Estimates, from a fitted model

For each compound: ML-estimated Debye temperature [K]; ML-estimated room-temperature thermal conductivity [W/(m K)]; ML-estimated compression modulus [gigapascals]; ML-estimated volume per atom [Å³]
YPdIn5 230 42 72 22.9
iodine trifluoride 174 1.1 13.5 17.30
MnSnP2 331 9 65 20.3
YbNi2In 244 28 108 16.53
ScSi4Os3 400 7.6 225 14.36
Y(Al3Ru)4 470 9 132 15.61
Sr2Ti2Mn2OH2 345 3.0 73 15.92
NbTiAs 400 14 156 16.37
Lu2ZrS16Cl7 186 1.3 15.6 26.2
Ca16.15Y0.15Ta0.6Co68.9Cu14.2 359 22 116 14.12
Na0.27Ca0.73Cu3Ru4O12 520 5.8 228 10.16
Cr5Sn2Ga 351 3.4 107 15.37
YOs3Si2 372 11 221 15.77
Mn10Si6Ge 526 6.7 140 12.58
Sr2Fe2CuP2O2 335 3.3 86 15.66
RbV5 237 10 53 20.1
DyCoGa2 308 12 101 17.46
SrP3Pt 322 3.7 97 19.82
YbAsRuO 270 4.0 125 15.80
Rh0.48Ru0.52 487 100 285 13.61
Mn2.66Rh4.75Pt0.25B2 360 14 218 12.22
Ca0.2Sr0.8Pd3P 233 16 110 17.64
ordered Ga0.5In0.5Ag 187 51 75 18.76
Mo4Re2Se8 224 7.3 51 20.2
PtAg2SnO4 241 3.2 124 13.97
Fe1.94Co0.06Os2O7 476 10 251 10.44
La2CoIr3Kr2 162 5.6 98 20.7
CePt3B0.63Si0.37 232 14 156 16.55
Bi0.97Sb0.03As 173 2.6 45.6 27.9
RbAlGeO4 368 2.7 51 16.06
EuIrSn2 191 11 82 23.2
Cu0.2Pt0.8 266 52 253 14.47